Pt2CuSr (space group Cmcm); ML-r2SCAN; incompressibility K 110 GPa
LaNi2Cu4 (space group I4/mmm); ML-r2SCAN; estimated band gap with SOC 0.00 eV